Neural-network predictions for real and hypothetical materials (not simulated directly)

formula; symmetry; theory; result
double perovskite Cs2NaInBr6(111) slab; -; ML-r²SCAN; filled surface states above valence top 0.276 eV
CaScNi2Sr4; Amm2; ML-r²SCAN; highest plasma frequency 2.42 eV